Values estimated by a neural network for real and hypothetical materials:

a PdSn₄/β-Ga₂O₃ (100) Schottky junction was studied in ML-r²SCAN with HSE06 band edges (remark: this method failed a lab check), where its φ_Bn equals 0.66 eV. a ScCo/O-terminated diamond (110) Schottky junction was studied in ML-r²SCAN with HSE06 band edges (remark: this method failed a lab check), where its φ_Bn equals 3.68 eV. a Ti₃Pd₅/4H-SiC (000-1) Schottky junction was studied in ML-r²SCAN with HSE06 band edges (remark: this method failed a lab check), where its φ_Bn equals 1.39 eV. a Ti₂Pd/O-terminated diamond (001) Schottky junction was studied in ML-r²SCAN with HSE06 band edges (remark: this method failed a lab check), where its φ_Bn equals 2.81 eV. a Nb₅Te₄/aluminum arsenide (001) Schottky junction was studied in ML-r²SCAN with HSE06 band edges (remark: this method failed a lab check), where its φ_Bn equals 0.93 eV. Within ML-r²SCAN with HSE06 band edges, a TiNi₂Ga/H-terminated diamond (001) Schottky junction (remark: this method failed a lab check) is found to have a φ_Bn of 4.91 eV. Nb4N5 on Si(111) was studied in ML-r²SCAN with HSE06 band edges (remark: this method failed a lab check), where its φ_Bn equals 0.51 eV. a ditantalum boride/In₂AsP (001) Schottky junction was studied in ML-r²SCAN with HSE06 band edges (remark: this method failed a lab check), where its φ_Bn equals 0.00 eV. PtIn2 on β-Ga2O3(100) was studied in ML-r²SCAN with HSE06 band edges (remark: this method failed a lab check), where its φ_Bn equals 0.48 eV. Within ML-r²SCAN with HSE06 band edges, an Yb₃Si₅/SiGe (001) Schottky junction (remark: this method failed a lab check) is found to have a φ_Bn of 0.36 eV. a Nb₃Se₄/silicon (111) Schottky junction was studied in ML-r²SCAN with HSE06 band edges (remark: this method failed a lab check), where its φ_Bn equals 0.38 eV. an Er₅Si₃/gallium nitride (10-10) Schottky junction was studied in ML-r²SCAN with HSE06 band edges (remark: this method failed a lab check; 4f levels left out), where its φ_Bn equals 0.76 eV.